A machine-learned model estimated all of the following values to approximate the stated functional; they are not calculations or measurements. Some random noise has been added.

The estimated hybrid DFT (HSE06) result for the association energy (neutral defects, > 0 is attractive) of a nearest-neighbor La_{Si}–H_{i} pair in zinc blende SiGe (ordered alloy structure) is about 2.0 eV.
We consider the complex formed by a selenium substitutional and an interstitial zinc atom in diamond-cubic germanium, for which the estimated hybrid DFT (HSE06) binding energy (positive if they attract) (between neutral defects) is about 1.91 eV.
Based on estimated hybrid DFT (HSE06), the binding energy (positive if they attract) (between neutral defects) for Ba on Ge's site next to Ta on Si's site in zinc-blende SiGe (F-43m, an ordered alloy) is estimated at about 3.24 eV.
With estimated hybrid DFT (HSE06), the neutral-interstitial binding energy for the vacancy-dopant cluster N3V in Ge (germanium) after capturing an extra palladium atom between lattice sites is 1.8 eV.
If you need the binding energy E_b for neutral defects (positive if bound) for Sc on Ge's site next to interstitial Pt in zinc-blende SiGe (F-43m, an ordered alloy), estimated hybrid DFT (HSE06) gives about 3.3 eV.
What does estimated hybrid DFT (HSE06) give for the binding energy (positive = bound) for neutral defects of Cu incorporated on the Si sublattice paired with La incorporated on the Ge sublattice in zinc-blende Si0.5Ge0.5 (atomically ordered alloy)? about 1.79 eV.
With the estimated hybrid DFT (HSE06) functional, the pair binding energy for neutral pair from neutral constituents (isolated defects minus complex) for P on Si's site next to interstitial W in diamond cubic Si (Fd-3m) works out to about 0.44 eV.
According to estimated hybrid DFT (HSE06), the trap binding energy (last interstitial only, all species neutral, positive if trapped) for a single silver interstitial added to a vacancy decorated with two Sb on adjacent substitutional sites in diamond cubic Si (Fd-3m) equals 3.3 eV.
Estimated hybrid DFT (HSE06) predicts the association energy (> 0 is attractive) for neutral defects for interstitial Cr next to interstitial Cu in diamond-cubic Ge (Fd-3m) to be 0.60 eV.
This section concerns Co on Ge's site next to vanadium on Ge's site in zinc-blende SiGe (F-43m, an ordered alloy), whose E_bind for neutral defects (positive = bound) in estimated hybrid DFT (HSE06) is 1.3 eV.
